Estimates for ideal, clean interfaces

According to ML-estimated r2SCAN+rVV10, a hexagonal Zn (0001)/hexagonal CdSe (0001)B junction (remark: this method failed a lab check: work of separation) has a work of separation of 0.79 J m-2.
At the ML-estimated r2SCAN+rVV10 level, an orthorhombic Ni3B (011)/CsCl-type NdCd (100) junction shows a work of separation of 3.95 J m-2.
According to ML-estimated r2SCAN+rVV10, a sulvanite-type Cu3VSe4 (100)/half-Heusler VFeSb (100) junction has a work of separation of 1.9 J m-2.
According to ML-estimated r2SCAN+rVV10, a CsCl-type PrCd (110)/Td-WTe2 (001) junction has a work of separation of 1.07 J m-2.
At the ML-estimated r2SCAN+rVV10 level, P4/mmm NbIr(100) on P4/mmm NbRu(101) shows a work of separation of 5.02 J m-2.
At the ML-estimated r2SCAN+rVV10 level, a β-W (110)/tetragonal ZnGa2S4 (100) junction (remark: this method failed a lab check: work of separation) shows a work of separation of 2.23 J m-2.
At the ML-estimated r2SCAN+rVV10 level, an orthorhombic Ag3PS4 (010)/tetragonal ZrO2 (101) junction shows a work of separation of 0.65 J m-2.
According to ML-estimated r2SCAN+rVV10, a rhombohedral SnSb2Te4 (0001)/tetragonal Sr4As2O (101) junction has a work of separation of 0.61 J m-2.